ML-r2SCAN predicts that W2B deposited on 6H-SiC (000-1) has an interface energy of 2.86 J/m². ML-DD-RSH-CAM predicts that N vacancy in MgSiN2 (Pna21) (remark: further charges may be stable) has a transition level above valence band (0/-1) of 4.93 eV. ML-r²SCAN+rVV10 with HSE06 band edges gives tetragonal GeO2 (100) grown on Cs2TeCl6 (111) a valence offset (film less substrate) of -2.58 eV. ML-HSE06 + SOC gives In0.9375Al0.0625As0.9375Sb0.0625/MgS0.3125Se0.6875 on GaSb(110) (remark: this method failed a lab check) an electron barrier from the first layer into the second of 1.06 eV. ML-r2SCAN gives the copper magnesium lead telluride CuMgPbTe3 (#20) a formation energy of -0.43 eV/atom. ML-r2SCAN gives SrBeNbCuO6 (I4/m) a mean electron effective mass of 4.4 m_e. ML-r²SCAN+rVV10 gives Fm-3m YSe(100) on R-3m PdCoO2(01-15) (remark: this method failed a lab check) a work of separation of 2.92 J/m². ML-r²SCAN with HSE06 band edges gives Eu on Bi's site in Bi12SiO20 (I23) (remark: further charges may be stable) a transition level above valence band (0/-1) of 2.45 eV. ML-r2SCAN predicts that Mg3Hf on amorphous ZrO2 (remark: a learned potential made the glass; this method failed a lab check) has an effective work function of 3.52 eV. ML-r²SCAN+rVV10 predicts that As3 Ga5 In3 La1 Se9 (#35) has a formation energy of -0.78 eV/atom. ML-r2SCAN predicts that the lanthanum calcium silicide LaCa3Si12 (#123) has a plasma frequency of 4.43 eV. ML-r2SCAN predicts that RbY5Co4Si14 (P-3m1) has a predicted band gap of 0.00 eV. ML-r2SCAN gives the niobium antimonide Nb3Sb (#63) a predicted band gap of 0.00 eV. ML-r²SCAN+rVV10 gives the Os (0001)/SrMoO4 (112) interface (remark: this method failed a lab check) a work of separation of 0.94 J/m². ML-r²SCAN+rVV10 gives the Al (111)/Nb-terminated Nb2AlC (0001) interface (remark: this method failed a lab check) a work of separation of 4.03 J/m². ML-HSE06 gives F at the O position in Mg2 N1 Na2 O9 P3 (#198) (remark: further charges may be stable) a transition level above valence band (+1/0) of 4.49 eV.